compound & space group & system & theory & remark & result \\
\hline
amorphous GeSe (atomic ratio Ge:Se = 54:46) & - & - & ML-r²SCAN & a learned potential made the glass & ε_s 21.4 \\
In₈Ga₂Sn & C2/m & - & ML-r²SCAN & - & bulk modulus B_0 41.1 GPa \\
Al₂GeSe₄ & Cccm & neutral Ge vacancy defect, Ge-rich & ML-r²SCAN+rVV10 & - & ΔE_f 1.37 eV \\
amorphous FeSiB (atomic ratio Fe:Si:B = 71:22:7) & - & - & ML-r²SCAN & a learned potential made the glass; the modulus is about 15% above a fully relaxed glass's & elastic modulus (E) 164 GPa \\
Sr₆Zn₃Se₆S₂ & R3̄m & - & ML-HSE & - & predicted band-gap energy 1.48 eV \\
monolayer HfSe2 on In(101) & - & - & ML-r²SCAN+rVV10 & - & unrelaxed W_sep 0.48 J m-2 \\
amorphous Hf–Ba–O (21.9 at.% Hf, 17.2 at.% Ba and 60.9 at.% O) & - & - & ML-r²SCAN+rVV10 & a learned potential made the glass & formation energy -3.53 eV per atom \\
InV₃O₉ & Cc & at 300 K & ML-r²SCAN & - & lattice contribution to thermal conductivity in the isotopically pure limit 1.22 W m-1 K-1 \\
La0.5Bi0.5Sc0.75In0.25O3/BaTiO3 on GdScO3(001) & - & - & an ML model of a dielectric-dependent hybrid + SOC & this method failed a lab check & conduction band offset of BaTiO₃ with respect to La₀.₅Bi₀.₅Sc₀.₇₅In₀.₂₅O₃ -1.40 eV \\
tetragonal KAlF₄ (102)/cubic CeO₂ (111) stack & - & - & ML-r²SCAN+rVV10 & this method failed a lab check & W_sep 0.75 J m-2 \\
LuNbO4 & P2/c & Ti on Nb's site & ML-r²SCAN with HSE06 band edges & further charges may be stable & ε(0/−) − E_v 1.01 eV \\
AgSiSeO₃F₃ & R3̄ & - & ML-HSE & - & predicted band-gap energy 4.75 eV \\